Ba3PbSn12O16 (P-6), temperature: 300 / ML-r²SCAN / lattice contribution to the thermal conductivity at 300 K (directional average, single isotope per element, r2SCAN + BTE): 1.3 W/(m K)
Os(0001) on Nb-ended Nb2AlC(0001) (211 MAX structure) / ML-r2SCAN+rVV10 (remark: this method failed a lab check) / separation work: 6.2 J/m²
PrGaO3 (Pnma), (100) surface, from the bulk band edges / ML-HSE06 (remark: 4f levels left out) / ionization energy: 7.6 eV
Hf4Nb4Sn3N (P3m1), (0001) surface / ML-r²SCAN / surface energy per unit area: 1.8 J/m²